Surrogate-model predictions

Task: estimate the surrogate DFT-HSE06 result for Coᵢ-V_O in rhombohedral perovskite LaAlO₃.
Answer: pairing energy for V_O⁺² + Coᵢ⁺¹ ⇌ (V_O–Coᵢ)⁺³ (positive = bound) 0.38 eV

Task: estimate the surrogate DFT-HSE06 result for S_N-Na_Al in wurtzite AlN (P6₃mc).
Answer: pairing energy for Fermi level at the valence band maximum (positive = bound) 0.52 eV

Task: estimate the ML-DFT-HSE06 result for Mg_Ga-Ca_Ga in monoclinic Ga₂O₃ (remark: shallow levels aren't counted).
Answer: (−1/−2) defect level above the top of the valence band 1.47 eV

Task: estimate the ML-predicted DFT-r2SCAN result for Sr migration by the vacancy mechanism in BeO (P63mc) (wurtzite, on Be's site, paired with a vacancy of Be, charge -2).
Answer: migration barrier 2.39 eV

Task: estimate the ML-DFT-HSE06 result for P_O-Ca_Al in corundum (Al₂O₃).
Answer: pairing energy for neutral pair from neutral constituents (positive = bound) 2.73 eV

Q: What does ML-DFT-HSE06 give for Coᵢ-Zn_Si in zinc-blende Si₀.₅Ge₀.₅ (F-43m) (alloy with ordered site occupancy)?
A: The pairing energy for Zn_Si⁻² + Coᵢ⁺¹ ⇌ (Zn_Si–Coᵢ)⁻¹ (positive = bound) is 0.92 eV.

Q: What does ML-estimated DFT-HSE06 give for Ba on B's site next to Mg on B's site in h-BN (P63/mmc)?
A: The pairing energy for Ba_B⁻¹ + Mg_B⁻¹ ⇌ (Ba_B–Mg_B)⁻² (positive = bound) is -0.05 eV.

Task: estimate the surrogate DFT-HSE06 result for V_O-Hf_Sn in rutile SnO₂ (P4₂/mnm).
Answer: pairing energy for neutral pair from neutral constituents (positive = bound) -0.3 eV

Task: estimate the estimated DFT-HSE06 result for F_Se-Ba_W in 2H-WSe₂.
Answer: pairing energy for Ba_W⁻² + F_Se⁰ ⇌ (Ba_W–F_Se)⁻² (positive = bound) 2.18 eV

Task: estimate the ML-DFT-HSE06 result for Naᵢ-V_O in α-quartz SiO₂.
Answer: pairing energy for V_O⁺² + Naᵢ⁺¹ ⇌ (V_O–Naᵢ)⁺³ (positive = bound) -1.63 eV

Task: estimate the estimated DFT-HSE06 result for Naᵢ-Hf_Ga in CuAu-I ordered In₀.₅Ga₀.₅As (alloy with ordered site occupancy).
Answer: pairing energy for neutral pair from neutral constituents (positive = bound) -0.23 eV

Task: estimate the estimated DFT-HSE06 result for Ca_Zr-C_Zr in monoclinic ZrO₂.
Answer: pairing energy for C_Zr⁺¹ + Ca_Zr⁰ ⇌ (C_Zr–Ca_Zr)⁺¹ (positive = bound) 1.42 eV

Q: What does ML-predicted DFT-HSE06 give for Siᵢ-Siᵢ in c-Si?
A: The pairing energy for Siᵢ⁰ + Siᵢ⁰ ⇌ (Siᵢ–Siᵢ)⁰ (positive = bound) is 3.64 eV.

Task: estimate the estimated DFT-r2SCAN result for interstitial vanadium diffusion in HfO₂ (P2₁/c) (monoclinic, +2 charge state).
Answer: migration barrier 2.97 eV

Q: What does ML-DFT-HSE06 give for Crᵢ-Al_Ce in ceria (CeO₂) (Fm-3m) (remark: shallow levels aren't counted)?
A: The (+1/0) defect level above the top of the valence band is 2.74 eV.

Task: estimate the ML-DFT-HSE06 result for Sr_C-Al_Si in 3C-SiC.
Answer: pairing energy for Al_Si⁻¹ + Sr_C⁺² ⇌ (Al_Si–Sr_C)⁺¹ (positive = bound) 1.6 eV